Surrogate-model predictions

surrogate r2SCAN+rVV10 gives trigonal Si3N4(10-10) covered by tetragonal TaO2(101) (remark: this method failed a lab check: work of separation) a work of separation of 2.07 J/m².
surrogate r2SCAN+rVV10 gives orthorhombic SrSn(001) covered by rhombohedral PdCoO2(01-12) a work of separation of 1.5 J/m².
surrogate r2SCAN+rVV10 gives P63/mmc Ti2AlN(0001) on Pm-3m LaZn(111) a work of separation of 3.03 J/m².
surrogate r2SCAN+rVV10 predicts that hexagonal Li3N(10-10) covered by orthorhombic YSi(010) (remark: this method failed a lab check: work of separation) has a work of separation of 1.2 J/m².
surrogate r2SCAN+rVV10 predicts that rhombohedral KSmS2(10-11) covered by orthorhombic Ga(001) (remark: this method failed a lab check: work of separation) has a work of separation of 0.53 J/m².
surrogate r2SCAN+rVV10 gives cubic CaTe(100) covered by cubic Cu(111) (remark: this method failed a lab check: work of separation) a work of separation of 0.99 J/m².
surrogate r2SCAN+rVV10 predicts that tetragonal AgGaS2(101) covered by cubic ZnGa2O4(100) has a work of separation of 1.66 J/m².
surrogate r2SCAN+rVV10 gives orthorhombic BaCu2Se2(001) covered by cubic InTe(110) (remark: this method failed a lab check: work of separation) a work of separation of 1.11 J/m².
surrogate r2SCAN+rVV10 gives Fd-3m Bi2Ir2O7(100) on Fm-3m NdTe(100) a work of separation of 2.52 J/m².
surrogate r2SCAN+rVV10 gives cubic HoHg(110) covered by tetragonal In(001) a work of separation of 1.66 J/m².
surrogate r2SCAN+rVV10 gives rhombohedral RbYS2(10-14) covered by orthorhombic PbO(100) a work of separation of 0.32 J/m².
surrogate r2SCAN+rVV10 gives hexagonal Ru(0001) covered by hexagonal La10Si8O3(10-10) a work of separation of 3.37 J/m².